# Learned estimates of DFT results for possibly hypothetical materials (not simulated directly)

When La6Sc2NbAg3 (I-4) is calculated with ML-r²SCAN, the cohesive energy per atom is 3.92 eV atom⁻¹. We ran ML-r²SCAN+rVV10 on NaCsBeS2 (P3m1) and found that its cohesive energy per atom is 3.63 eV atom⁻¹. We ran ML-r²SCAN on GdSb3O9 (P21/m) and found that its cohesive energy per atom is 4.83 eV atom⁻¹. When Nb4CuSn2 (I4/mcm) is calculated with ML-r²SCAN, the cohesive energy per atom is 5.25 eV atom⁻¹. We ran ML-r²SCAN on NaPdAuO4 (Imma) and found that its cohesive energy per atom is 3.52 eV atom⁻¹. When Ga5Co2Ir (I4/mcm) is calculated with ML-r²SCAN, the cohesive energy per atom is 4.00 eV atom⁻¹. When KLi2BO3 (Pmmn) is calculated with ML-r²SCAN, the cohesive energy per atom is 5.01 eV atom⁻¹. When Er(IO3)3·2H2O (P-1) is calculated with ML-r²SCAN+rVV10, the cohesive energy per atom is 3.68 eV atom⁻¹. We ran ML-r²SCAN on Bi3SiO5P (Cmc21) and found that its cohesive energy per atom is 4.74 eV atom⁻¹. We ran ML-r²SCAN on La3ScMg4 (P4/mmm) and found that its cohesive energy per atom is 2.93 eV atom⁻¹. We ran ML-r²SCAN+rVV10 on Ba3BN3 (P4/mmm) and found that its cohesive energy per atom is 4.97 eV atom⁻¹. We ran ML-r²SCAN on PuZr2O6 (C2/m) and found that its cohesive energy per atom is 7.16 eV atom⁻¹. When SrLaPd4Ga2 (P-6m2) is calculated with ML-r²SCAN, the cohesive energy per atom is 4.25 eV atom⁻¹. When Tl3Mg2ZnF9 (P-3m1) is calculated with ML-r²SCAN, the cohesive energy per atom is 4.10 eV atom⁻¹. When Sc8As3Te4Se (R-3m) is calculated with ML-r²SCAN, the cohesive energy per atom is 4.81 eV atom⁻¹. We ran ML-r²SCAN on K2Ti4O9 (P-3c1) and found that its cohesive energy per atom is 6.16 eV atom⁻¹.